Na$_6$O(SO$_4$)$_2$ (space group Fm$\bar{3}$m, no. 225), (110) surface / an ML model of the study of adsorption in HSE06 (starting from r²SCAN's structures) / E$_{ads}$ of NH$_3$ (HSE06) -1.00 eV
ErNi9Si4 (space group I4/mcm), (110) surface / ML-BEEF-vdW, on RPBE's structures / BEEF-vdW hydrogen adsorption energy E$_{ads}$ -0.65 eV
KCu$_3$O$_6$ (space group P6$_3$/m, no. 176), (0001) surface / ML-RPBE / DFT-RPBE OOH adsorption energy 4.60 eV
Pd5CdSe (space group P4/mmm), (001) surface / ML-DFT (r2SCAN) / energy of adsorption of CO (r²SCAN meta-GGA) -1.92 eV
YPdZn (space group Cmcm), (130) surface / ML-DFT (r2SCAN) / energy of adsorption of CO (r²SCAN meta-GGA) -1.29 eV
CrW$_2$Se$_4$S$_2$ (space group R3m, no. 160), (01$\bar{1}$8) surface / ML-RPBE / DFT-RPBE CO adsorption energy -1.15 eV
NiPtCuZn (space group F$\bar{4}$3m, no. 216), (110) surface / an ML model of the study of adsorption in HSE06+D4 (starting from r²SCAN's structures) / CO adsorption energy (HSE06+D4) -2.19 eV
Sr$_6$HfO$_8$ (space group Fm$\bar{3}$m, no. 225), (100) surface / ML-RPBE / ΔE_H (RPBE) 0.33 eV
Li2V2Si5O13 (space group P-1), (010) surface / an ML model of the study of adsorption in HSE06 (starting from r²SCAN's structures) / E$_{ads}$ of H$_2$O (HSE06) -0.79 eV
Co$_4$Sn$_{21}$Ge$_{10}$Rh$_3$ (space group C2/m, no. 12), (11$\bar{2}$) surface / ML-RPBE / DFT-RPBE OH adsorption energy -0.14 eV
NaCaPS$_4$ (space group P2$_1$/m, no. 11), (001) surface / an ML model of the study of adsorption in HSE06+D4 (starting from r²SCAN's structures) / H* adsorption energy ΔE$_{ads}$ (hybrid DFT, HSE06+D4) 1.39 eV
TiIrGe (space group Pnma, no. 62), (100) surface / ML-RPBE / ΔE_S (RPBE) -1.95 eV
GdGeSn (space group P6$_3$mc, no. 186), (10$\bar{1}$2) surface / an ML model of the study of adsorption in HSE06+D4 (starting from r²SCAN's structures) / OH adsorption energy (HSE06+D4) -1.57 eV
Ba$_3$Ga$_2$Al$_4$ (space group C2/m, no. 12), (001) surface / ML-DFT (r2SCAN) / E$_{ad}$ of O using r²SCAN -2.18 eV
Ta$_5$Te$_4$ (space group I4/m, no. 87), (110) surface / ML-DFT (r2SCAN) / E$_{ad}$ of Cl using r²SCAN -1.50 eV
Sb$_2$O$_3$ (space group C2/m, no. 12), (100) surface / ML-RPBE / ΔE_O (RPBE) 2.54 eV